Machine-learning estimates, not calculations

Calculations on cubic LaSb (100) on anti-Ruddlesden-Popper Ca4P2O (110) with estimated r2SCAN+rVV10 (remark: this method failed a lab check: work of separation) yield a work of separation of 0.51 J/m².
With estimated r2SCAN+rVV10, we obtain for orthorhombic V3B4 (001) on body-centered tetragonal In (101) a work of separation of 3.27 J/m².
Calculations on cubic HfC (100) on TiSi2 (010) [Fddd] with estimated r2SCAN+rVV10 yield a work of separation of 2.22 J/m².
Calculations on Al(001) on ZrO2(101) (tetragonal zirconia structure) with estimated r2SCAN+rVV10 (remark: this method failed a lab check: a work of adhesion's change between two substrates) yield a work of separation of 0.87 J/m².